At the ML-r2SCAN+rVV10 and r2SCAN level, CuK2Se [No. 63] shows an electron polaron binding of 41 meV. According to ML-r2SCAN meta-GGA, Ba4HgSe5 [No. 156] has an electron polaron binding of 31 meV. At the ML-r2SCAN meta-GGA level, O7Rh2Si2 [No. 15] shows an electron polaron binding of 112 meV. According to ML-r2SCAN+rVV10 and r2SCAN, CuGeInS4 [No. 82] has an electron polaron binding of 14 meV. According to ML-r2SCAN meta-GGA, AsBaO5Y [No. 152] has an electron polaron binding of 145 meV. At the ML-r2SCAN meta-GGA level, Ga4Si3O12 [I-42d] shows an electron polaron binding of 137 meV. At the ML-r2SCAN meta-GGA level, Ba6O8Sn [No. 225] shows an electron polaron binding of 126 meV. According to ML-r2SCAN meta-GGA, BaC2F2O7Y2 [No. 2] has an electron polaron binding of 343 meV.